ML estimates for known or invented materials:

Al2GaLa in Cmcm; ML-r2SCAN+rVV10; shear modulus: 48 GPa
amorphous Ge29Sb25In46; ML-r2SCAN+rVV10 (remark: a learned potential made the glass); formation energy: 0.0 eV/atom
LiMg3Ga12Ge4Ir4 in I-42m; ML-r²SCAN; bulk modulus: 101 GPa
MgNiP2O7 in P1, for T = 300 K; ML-r²SCAN; isotopically pure lattice thermal conductivity: 5 W/(m K)
HfTiC in C2/m, (31-1) surface; ML-PBEsol; work function: 3.8 eV
Sn3Sc9La6N7 in P6mm; ML-r²SCAN; formation energy: -1.4 eV per atom
NiAc2O3Cl2(110) surface in Cccm, from the bulk band edges; ML-r2SCAN+U; ionization energy: 5.7 eV
NaCl(110) (Fm-3m)/Y3TaO7(110) (C222_1); ML-r2SCAN+rVV10 with HSE06 band edges; valence offset (film less substrate): -1.1 eV